We used a machine-learned model to estimate what the named method would give for every value below; these are not calculations or measurements. Some random noise has been added.

The estimated r2SCAN prediction for the interface segregation energy (lowest-energy interface site minus semiconductor bulk site) of the Au/Ge(111) heterointerface hosting an interstitial Ag atom (remark: an idealized interface) is -1.4 eV.
For an overlayer of TiN(001) on NiSi2(110) (fluorite structure) with F at 2.4 atoms per nm² at the buried interface (remark: this method has passed no lab check, and failed one on pairs that react), we find the estimated r2SCAN+rVV10 relaxed film-substrate work of separation to be 0.7 J/m².
Evaluating the binding energy (separated minus paired, all defects neutral) for Ti substituting for Zr in the first coordination shell of substitutional As on the Hf site in HfZrO4 with estimated HSE06 gives 0.84 eV.
The value we adopt for the estimated HSE06 association energy (energy released on pairing, with all species neutral) of the first-neighbour pair formed by Se substituting for Si and B at a site normally held by Si in SiGe, ordered as zinc blende (the real alloy is random) is 1.5 eV.
In this work, the segregation energy (minimum dopant energy over interface sites minus its energy within the semiconductor) for Ni (fcc) on Si(001) with the Ge-on-Si substitution at the interface (remark: an idealized interface) at the estimated r2SCAN level is -0.09 eV.
Result for the Au-on-Si substitution and substitutional Pt on the Ge site side by side in SiGe, ordered as zinc blende (the real alloy is random) (remark: all defects neutral), estimated HSE06 level, defect-pair binding energy: 0.22 eV.
